Approximate values from a learned model for materials that may not exist

According to ML-r2SCAN+rVV10, Y₄BiSe₃ (Cmmm) has an elastic shear modulus of 41.9 GPa. At the ML-r2SCAN+rVV10 level, the tantalum (100)/single-layer bismuth oxybromide junction shows an unrelaxed W_sep of 0.90 J/m^2. According to ML-r2SCAN+D3, amorphous Sb36Si8Se40S16 (remark: a learned potential made the glass) has a ΔEf of -0.25 eV per atom. At the ML-DFT-r2SCAN level, Ru₅GaGe₂ (Pbca) shows an elastic shear modulus of 97 GPa.